Estimates for ideal, clean interfaces

Within surrogate r²SCAN+rVV10, P63/mmc Lu(10-10) on Ibam Ba2ZnAs2(010) (remark: this method failed a lab check: work of separation) is found to have a work of separation of 1.2 J/m².
Within surrogate r²SCAN+rVV10, orthorhombic Cu₃Ge (100) on top of tetragonal CrO₂ (100) is found to have a work of separation of 1.3 J/m².
cubic YH₂ (110) on top of chalcopyrite CaGeN₂ (001) was studied in surrogate r²SCAN+rVV10 (remark: this method failed a lab check: work of separation), where its work of separation equals 2 J/m².
cubic HoTe (100) on top of kagome CoSn (101̄0) was studied in surrogate r²SCAN+rVV10, where its work of separation equals 1.8 J/m².
fcc Al (100) on top of β-Mo₂N (100) was studied in surrogate r²SCAN+rVV10, where its work of separation equals 2.9 J/m².
P212121 BaSiO3(001) on P-3m1 Ag2BaS2(10-11) was studied in surrogate r²SCAN+rVV10, where its work of separation equals 0.5 J/m².
orthorhombic Ti₆Ge₅ (010) on top of cubic Ir (100) was studied in surrogate r²SCAN+rVV10, where its work of separation equals 5.2 J/m².
Within surrogate r²SCAN+rVV10, monoclinic Y₂Si₂O₇ (010) on top of rhombohedral NaScO₂ (101̄4) is found to have a work of separation of 1.3 J/m².
tetragonal Sn (101) on top of tetragonal AgAlS₂ (101) was studied in surrogate r²SCAN+rVV10 (remark: this method failed a lab check: work of separation), where its work of separation equals 0.8 J/m².
Within surrogate r²SCAN+rVV10, D03 LaMg₃ (110) on top of olivine-type Ca₂GeO₄ (010) (remark: this method failed a lab check: work of separation) is found to have a work of separation of 1 J/m².
Within surrogate r²SCAN+rVV10, hexagonal TiB₂ (101̄1) on top of hexagonal HfB₂ (0001) is found to have a work of separation of 4.9 J/m².
Within surrogate r²SCAN+rVV10, P63/m Nb3Se4(10-10) on Im-3m W(110) is found to have a work of separation of 2.2 J/m².